ReRuOsB6 [Ama2], (113) surface; ML-r2SCAN; E_surf 3.0 J m-2
triclinic C12H15Br3 [P-1]; ML-HSE06 with spin-orbit coupling where it matters; average electron effective mass 2.4 m0
Y(0001)/Sc2O3(110) (bixbyite structure); ML-r2SCAN+rVV10 with HSE06 band edges; φBn 1.1 eV
tetragonal Au2RhTa [I-4m2]; ML-r2SCAN; predicted bandgap 0.0 eV
cubic Hf6Mg16Pd7 [Fm-3m], v_Hf[0], Hf-rich; ML-r2SCAN; E_f 2.2 eV
Fm-3m Ag(100) contact to P6_3/mmc WS2(0001); ML-r2SCAN+rVV10 with HSE06 band edges (remark: this method failed a lab check); φBn 0.4 eV
amorphous Se54Zn21W13Ga12 oxide; ML-r2SCAN+rVV10 (remark: a learned potential made the glass); energy of formation -1.5 eV/atom
a-AlTaON (37.6 at.% Al, 4.7 at.% Ta, 36.9 at.% O and 20.8 at.% N); an ML model of a learned potential; mass density 3.9 g/cc